AlSb(001) with a TaRu overlayer / ML-DFT (r2SCAN) / interface energy 0.3 J/m²